Predictions of a model fitted to DFT for real and hypothetical materials (not calculations):

[ML-r2SCAN+rVV10] YBr3 bilayer (remark: this method failed a lab check): work of separation = 0.16 J/m²
[ML-r2SCAN] MgMn3O4 (Pm-3m): bulk modulus = 163 GPa